## Ni₂YSi (space group Pnma, No. 62), one nickel and one silicon atom with their lattice sites swapped, charge: 0
ML-DFT-r2SCAN results
close anti-site pair energy: 1.70 eV

## melilite-type ZnSr₂Si₂O₇, one silicon and one zinc atom with their lattice sites swapped, charge: 0
ML-DFT-r2SCAN results
close anti-site pair energy: 1.87 eV